Estimated by a model fitted to DFT

When V(110) on TiC(110) (rock salt structure) is calculated with ML-r2SCAN+rVV10 (remark: this method has passed no lab check, and failed one on pairs that react), the interfacial cleavage energy is 5.69 J m-2. We ran ML-r2SCAN+rVV10 on cubic NiMnSb (111) on top of hexagonal Pd2Ge (10-10) and found that its work of separation (WoS) is 3.31 J m-2. When R-3c Ni3C(01-12) on Pm-3m CoGa(110) is calculated with ML-r2SCAN+rVV10, the work of separation (WoS) is 3.75 J m-2. We ran ML-r2SCAN+rVV10 on Fm-3m Ag(111) on C2/c GdNbO4(22-1) (remark: this method failed a lab check: work of separation) and found that its work of separation (WoS) is 0.8 J m-2. When Fm-3m Al(110) on F-43m TiPtGe(110) is calculated with ML-r2SCAN+rVV10 (remark: this method failed a lab check: work of separation), the work of separation (WoS) is 2.55 J m-2. We ran ML-r2SCAN+rVV10 on Pnma SrNbO3(010) on I41/amd YSi2(001) and found that its work of separation (WoS) is 2.28 J m-2. When tetragonal ZrH2 (112) on top of rock-salt MgO (100) is calculated with ML-r2SCAN+rVV10 (remark: this method failed a lab check: work of separation), the work of separation (WoS) is 0.94 J m-2. When CaCu5-type ThIr5 (10-10) on top of L12 ThRh3 (110) is calculated with ML-r2SCAN+rVV10, the work of separation (WoS) is 4.14 J m-2. We ran ML-r2SCAN+rVV10 on bcc Ta (100) on top of body-centered tetragonal In (101) and found that its work of separation (WoS) is 2.89 J m-2. When trigonal CaMg2N2 (10-11) on top of Ruddlesden-Popper Ba2ZrS4 (001) is calculated with ML-r2SCAN+rVV10, the work of separation (WoS) is 0.55 J m-2. We ran ML-r2SCAN+rVV10 on tetragonal Sn (101) on top of rhombohedral NaYS2 (0001) (remark: this method failed a lab check: work of separation) and found that its work of separation (WoS) is 0.33 J m-2. When body-centered tetragonal In (001) on top of tetragonal TiSb2 (112) is calculated with ML-r2SCAN+rVV10, the work of separation (WoS) is 1.25 J m-2.